## Mo3Si on GaAs(110)
ML-DFT (r2SCAN) results
interface energy: 1.59 J/m²

## Li(110) on Pd2Si(11−21) (Fe2P structure)
ML-r2SCAN+rVV10 results
remark: this method failed a lab check
work of separation: 2.33 J/m²

## Sr<sub>0.5</sub>Ba<sub>0.5</sub>HfO<sub>3</sub>/Sr<sub>0.5</sub>Ba<sub>0.5</sub>ZrO<sub>3</sub>, coherently strained to (001)-oriented SrSnO<sub>3</sub>
an ML model of a dielectric-dependent hybrid+SOC results
remark: this method failed a lab check
hole barrier from the first layer into the second: 0.02 eV

## Ca<sub>3</sub>MgBi<sub>2</sub>I<sub>2</sub> [P1]
ML-GW (G0W0@HSE06) results
predicted band gap: 2.21 eV

## GdTaO4 [P21/c], Eu on Ta's site
ML-r2SCAN with HSE06 band edges results
remark: further charges may be stable
transition level above valence band (0/-1): 1.54 eV

## Cd(10-10)/single-layer BiOCl contact
ML-r2SCAN+rVV10 with HSE06 band edges results
remark: this method failed a lab check
electron barrier: -0.29 eV

## amorphous Si53Mg33Y14 oxide
ML-r2SCAN+rVV10 results
remark: a learned potential made the glass
Young's modulus: 93 GPa

## Ga<sub>0.875</sub>In<sub>0.125</sub>N/Ga<sub>0.0625</sub>Al<sub>0.9375</sub>N, coherently strained to (0001)-oriented AlN
ML-HSE06+SOC results
remark: this method failed a lab check
hole barrier from the first layer into the second: 1.07 eV

## BaH<sub>2</sub>At [Fmmm]
ML-r2SCAN+rVV10 results
mean electron effective mass: 0.58 electron masses

## C2/c GdNbO4(010) on P-3m1 CaMg2As2(0001)
ML-r2SCAN+rVV10 with HSE06 band edges results
remark: 4f levels left out
valence offset (film less substrate): -4.46 eV

## Cs2W2O7 [P21/c]
ML-GW (G0W0@HSE06) results
predicted band gap: 5.05 eV

## FrKNaGaCl<sub>6</sub> [P2<sub>1</sub>]
ML-hybrid DFT (HSE06) results
predicted band gap: 5.12 eV